Surrogate-model predictions

Calculations on Re<sub>i</sub> migration in monoclinic ZrO<sub>2</sub> (singly positive) with estimated r²SCAN yield a migration barrier of 3.04 eV. With ML-predicted r²SCAN, we obtain for Vac<sub>Ga</sub>-mediated Ni<sub>Ga</sub> diffusion in GaAs (doubly negative) a migration barrier of 2.07 eV. Calculations on Au<sub>i</sub> migration in ordered zinc blende InGaAs<sub>2</sub> (singly negative) with ML-HSE yield a migration barrier of 0.64 eV. Calculations on Vac<sub>Si</sub>-mediated Hf<sub>Si</sub> diffusion in Si (doubly negative) with estimated HSE yield a migration barrier of 2.34 eV. With ML-estimated HSE, we obtain for Cd migration by the interstitial mechanism in SiO2 (space group P3221) (α-quartz, charge 0) a migration barrier of 0.15 eV. With ML-predicted r²SCAN, we obtain for As<sub>i</sub> migration in fluorite-type CaF<sub>2</sub> (singly positive) a migration barrier of 0.97 eV. With ML-predicted HSE, we obtain for Sb migration by the interstitial mechanism in BAs (space group F-43m) (zinc-blende, charge +1) a migration barrier of 1.86 eV. With ML-predicted r²SCAN, we obtain for Vac<sub>Ge</sub>-mediated Fe<sub>Ge</sub> diffusion in Ge (singly positive) a migration barrier of 1 eV. With ML-predicted r²SCAN, we obtain for Vac<sub>Sn</sub>-mediated Fe<sub>Sn</sub> diffusion in rutile SnO<sub>2</sub> (net charge -5) a migration barrier of 2.14 eV. With ML-HSE, we obtain for Be<sub>i</sub> migration in bixbyite Sc<sub>2</sub>O<sub>3</sub> (doubly positive) a migration barrier of 1.9 eV. Calculations on C migration by the vacancy mechanism in HfSiO4 (space group I41/amd) (zircon-type, on O's site, paired with a vacancy of O, charge +2) with ML-estimated r²SCAN yield a migration barrier of 2.29 eV. With ML-predicted r²SCAN, we obtain for Cr migration by the interstitial mechanism in MgO (space group Fm-3m) (rock-salt, charge +2) a migration barrier of 0.67 eV. With ML-predicted HSE, we obtain for Zr<sub>i</sub> migration in 4H-SiC (singly positive) a migration barrier of 2.26 eV. With ML-predicted HSE, we obtain for Cr<sub>i</sub> migration in corundum Al<sub>2</sub>O<sub>3</sub> (doubly positive) a migration barrier of 3.8 eV. With estimated r²SCAN, we obtain for Vac<sub>C</sub>-mediated Pd<sub>C</sub> diffusion in rock salt TiC a migration barrier of 4.35 eV. With ML-estimated r²SCAN, we obtain for Vac<sub>B</sub>-mediated La<sub>B</sub> diffusion in zinc blende BN (triply negative) a migration barrier of 3.92 eV.